formula, space group, case, theory, remark, result
BaF2(111) covered by Zn(0001), -, -, ML-r2SCAN+rVV10 with HSE06 band edges, -, barrier height Φ_Bn 3.26 eV
Ca1 H1 K1 O4 Si1, "P21, #4", -, ML-r²SCAN, -, predicted E_g 5.13 eV
Ca3Sb2 (calcium antimonide), "P213, #198", "(100) slab, from the bulk band edges", ML-HSE, -, valence band maximum below the vacuum level 4.00 eV
"tetragonal BaTiO3(100)/hexagonal AlN(10-10) junction, fit 2", -, -, ML-r2SCAN+rVV10, this method failed a lab check, ideal work of separation 2.15 J m⁻²
BiRe gate on amorphous HfO2, -, -, ML-r²SCAN, a learned potential made the glass; this method failed a lab check, metal gate effective work function 4.26 eV
"amorphous lanthanum aluminum hafnium oxide (Al/(La+Al+Hf) = 0.23, Hf/(La+Al+Hf) = 0.22)", -, -, ML-r2SCAN with HSE06's shift, a learned potential made the glass; this method failed a lab check, predicted E_Tauc 5.46 eV
Pt1 V2, "Fmmm, #69", -, ML-r²SCAN, -, predicted E_g 0.00 eV
Rh3Te2 on Ga2AsSb(001), -, -, ML-r²SCAN, -, interfacial energy γ 0.22 J m⁻²
"amorphous tungsten niobium bismuth oxide (Nb/(W+Nb+Bi) = 0.36, Bi/(W+Nb+Bi) = 0.26)", -, -, ML-r2SCAN+rVV10, a learned potential made the glass, mass density 5.77 g/cm^3
Ba4 Ca2 O21 V6, "P-1, #2", calculated at 300 K, ML-r²SCAN, -, lattice thermal conductivity κ_l in the absence of isotopic disorder 1.06 W/m·K
Co2 Hf1 Y1, "R-3m, #166", "neutral Va_Co, μ_Co at the Co-rich limit", ML-r²SCAN, -, E_f 1.13 eV
LaAl0.75Lu0.25O3–CaSnO3 heterointerface on a (001) AgNbO3 substrate, -, -, an ML model of a dielectric-dependent hybrid + SOC, this method failed a lab check, conduction band discontinuity ΔE_c (positive if higher in CaSnO3) -2.03 eV
La3Rh9P2, P-3m1, -, ML-r²SCAN, -, predicted E_g 0.00 eV
B1 Bi1 Mn1 Y2(010) surface, "Cmcm, #63", -, an ML model of the study of adsorption in HSE06+D4 (starting from r2SCAN's structures), -, CO adsorption energy (HSE06+D4) -2.01 eV
Cl1 H1 O47 Ru11, "P1, #1", -, ML-HSE, -, predicted E_g 2.62 eV
Rh2Si on 3C-SiC(001), -, -, ML-r2SCAN with HSE06 band edges, this method failed a lab check, barrier height Φ_Bn 0.71 eV